Estimates, from a fitted model

# ML-estimated highest phonon frequency ω_max [cm-1]; ML-estimated heat of formation [eV/atom]; ML-estimated Debye θ [kelvin]; ML-estimated linear thermal expansion coefficient [10⁻⁶/K]; ML-estimated shear modulus [GPa]
Sn0.97Ge0.03 | 163 -0.03 202 15.1 19.5
KNb(GeO3)3 | 988 -2.20 394 6.1 34.6
Fe8Y2O15 | 711 -2.17 544 9.3 70
ScMgO4 | 853 -2.69 677 9.2 75
NbTe5 | 241 -0.28 159 15.0 16.8
Al2Sr3N4 | 730 -1.22 441 10.3 53
CoO2Cl | 853 -0.84 316 21.4 23.4
Mn0.6Nd2.4GaN0.92 | 397 -0.90 274 10.4 44.1
Si7Tl | 501 0.07 407 5.6 50
AgBiO2 | 576 -0.85 192 9.6 19.8
WN0.8514O0.0086 | 580 -0.28 453 7.0 169
Sr4Sb2Te | 174 -1.37 208 16.5 22.4
RuFe2O4 | 644 -1.43 470 8.9 58
CrAgW2O8 | 945 -1.99 379 7.7 56
Zn5SrSi3As2P6 | 478 -0.46 359 8.1 42.3
TlZnRbF6 | 544 -2.43 235 18.6 19.2
S4O9 | 1349 -1.18 195 32.0 5.2
CaZrGe3O9 | 907 -2.60 457 2.2 44.3
RbGaN4H8 | 3341 -0.36 341 22.0 14.2
ReCaH9 | 2088 -0.20 371 23.9 20.7